Surrogate-model predictions

Calculations on interstitial chromium diffusion in zinc telluride (ZnTe) (F4̄3m, No. 216) (zinc-blende, q=+1) with ML-estimated r2SCAN meta-GGA yield a migration barrier of 0.51 eV.

With ML-predicted HSE06 hybrid DFT, we obtain for a defect pair of a phosphorus-for-lanthanum substitution and a boron-for-aluminum substitution in rhombohedral lanthanum aluminium oxide (R3̄c, No. 167) an Eb (positive = bound) for B_Al× + P_La′′′ + e⁻ → (B_Al–P_La)′′′′ of 0.6 eV.

With ML-predicted HSE06 hybrid DFT, we obtain for Cu on Ga's site next to Hf on Ga's site in wurtzite GaN (P63mc) (remark: shallow levels aren't counted) a charge-state transition level (+/0) referenced to the VBM of 0.25 eV.

Calculations on a zirconium divacancy in monoclinic zirconium(IV) oxide (P2₁/c, No. 14) with ML-estimated HSE06 hybrid DFT yield an Eb (positive = bound) for Fermi energy at mid-gap of -1.11 eV.

Calculations on a vacancy of Ga next to interstitial O in β-Ga2O3 (C2/m) with ML-estimated HSE06 hybrid DFT yield an Eb (positive = bound) for V_Ga′′ + Oᵢ× → (V_Ga–Oᵢ)′′ of 1.55 eV.

With surrogate HSE06 hybrid DFT, we obtain for a defect pair of a manganese interstitial and a carbon substitutional in diamond cubic elemental silicon an Eb (positive = bound) for C_Si× + Mnᵢ× → (C_Si–Mnᵢ)× of 0.19 eV.

With ML-estimated HSE06 hybrid DFT, we obtain for a defect pair of a copper interstitial and a calcium-for-hafnium substitution in polar orthorhombic hafnium(IV) oxide (Pca2₁, No. 29) an Eb (positive = bound) for Ca_Hf′ + Cuᵢ•• → (Ca_Hf–Cuᵢ)• of 1.19 eV.

Calculations on a defect pair of a zirconium-for-silicon substitution and a calcium-for-silicon substitution in alpha-quartz silicon(IV) oxide (P3₂21, No. 154) with ML-estimated HSE06 hybrid DFT (remark: shallow levels aren't counted) yield a charge-state transition level (2+/+) referenced to the VBM of 0.16 eV.

Calculations on a defect pair of a vanadium interstitial and a boron-for-calcium substitution in calcium difluoride (CaF₂) (Fm3̄m, No. 225) with ML-estimated HSE06 hybrid DFT yield an Eb (positive = bound) for B_Ca•• + vanadiumᵢ•• → (B_Ca–vanadiumᵢ)•••• of -0.45 eV.

With ML-HSE06 hybrid DFT, we obtain for a defect pair of a silicon-for-zinc substitution and a beryllium-for-gallium substitution in indium gallium zinc oxide (InGaZnO₄) (P2/m, No. 10) (alloy in an ordered configuration) an Eb (positive = bound) for Be_Ga× + Si_Zn•• → (Be_Ga–Si_Zn)•• of 0.17 eV.

With estimated HSE06 hybrid DFT, we obtain for a defect pair of a tin-for-copper substitution and a nitrogen-for-oxygen substitution in cuprite (red copper oxide) an Eb (positive = bound) for N_O× + Sn_Cu• → (N_O–Sn_Cu)• of 0.61 eV.

With ML-r2SCAN meta-GGA, we obtain for interstitial carbon diffusion in disilicon dinitride oxide (Si₂N₂O) (Cmc2₁, No. 36) (orthorhombic, q=-2) a migration barrier of 1.92 eV.

With ML-predicted HSE06 hybrid DFT, we obtain for a defect pair of a vacancy on the scandium sublattice and a lithium-for-scandium substitution in cubic scandium sesquioxide an Eb (positive = bound) for neutral pair from neutral constituents of 1.59 eV.

With estimated HSE06 hybrid DFT, we obtain for Cl on O's site next to Ta on Al's site in α-Al2O3 (R-3c) an Eb (positive = bound) for neutral pair from neutral constituents of 1.91 eV.

With estimated HSE06 hybrid DFT, we obtain for a defect pair of a chlorine interstitial and a zinc-for-aluminum substitution in wurtzite aluminium nitride (P6₃mc, No. 186) (remark: shallow levels aren't counted) a charge-state transition level (-/2-) referenced to the VBM of 3.87 eV.

Calculations on a defect pair of a selenium-for-phosphorus substitution and a carbon-for-gallium substitution in cubic gallium monophosphide with ML-predicted HSE06 hybrid DFT yield an Eb (positive = bound) for neutral pair from neutral constituents of 1.85 eV.